Estimates, from a fitted model

In Pd0.85Co0.15, ML-estimated elastic constant c44 is 69 GPa.